Estimates from a network trained on simulations for possibly hypothetical materials (not first-principles results):

[ML-r²SCAN] Sc3CoSb2 (Pnma): shear modulus = 44.4 GPa